Estimates for ideal, clean interfaces

| compound | method | remark | work of separation [J m-2] |
|---|---|---|---|
| Ti2GaC(0001) (P6_3/mmc)/PdGe(011) (Pnma) | surrogate r²SCAN+rVV10 | - | 3.62 |
| I4/mcm CoSn2(100) on P6/mmm TiB2(0001) | surrogate r²SCAN+rVV10 | - | 3.25 |
| Pd2Si(11-21) (P-62m)/MoO2(101) (P4_2/mnm) | surrogate r²SCAN+rVV10 | - | 2.15 |
| ThRh3(110) (Pm-3m)/Ba2ZnO3(010) (C2/c) | surrogate r²SCAN+rVV10 | this method failed a lab check: work of separation | 1.28 |
| TaB2(0001) (P6/mmm)/SrCl2(111) (Fm-3m) | surrogate r²SCAN+rVV10 | this method failed a lab check: work of separation | 0.67 |
| YPd3(111) (Pm-3m)/Ti3InN(110) (Pm-3m) | surrogate r²SCAN+rVV10 | - | 3.47 |
| Nb6C5(021) (C2/m)/Sb(01-15) (R-3m) | surrogate r²SCAN+rVV10 | - | 1.49 |
| Nb5Ge3(110) (I4/mcm)/Sr3BiN(110) (Pm-3m) | surrogate r²SCAN+rVV10 | this method failed a lab check: work of separation | 1.71 |
| AuSn4(010) (Ccce)/CuTe(001) (Pmmn) | surrogate r²SCAN+rVV10 | - | 0.37 |
| LuS(100) (Fm-3m)/InN(11-20) (P6_3mc) | surrogate r²SCAN+rVV10 | this method failed a lab check: work of separation | 2.07 |
| NbSe2(0001) (P6_3/mmc)/FeNi3(110) (Pm-3m) | surrogate r²SCAN+rVV10 | - | 1.93 |
| Pt(100) (Fm-3m)/Ti2C(100) (Fd-3m) | surrogate r²SCAN+rVV10 | - | 4.98 |
| NbN(100) (Fm-3m)/TaB2(10-12) (P6/mmm) | surrogate r²SCAN+rVV10 | - | 4.02 |
| Fm-3m NaCl(100) on I4/mmm Rb2HgO2(001) | surrogate r²SCAN+rVV10 | - | 0.26 |
| SrIn2O4(001) (Pnma)/CaO(100) (Fm-3m) | surrogate r²SCAN+rVV10 | - | 1.35 |
| Nb5B6(010) (Cmmm)/CoSn2(101) (I4/mcm) | surrogate r²SCAN+rVV10 | - | 3.33 |